CaCdSn2N4 [I4/mmm], at 300 K
functional: ML-r2SCAN+rVV10
lattice thermal conductivity κ_pure of isotopically pure material: 9.5 W/(m K)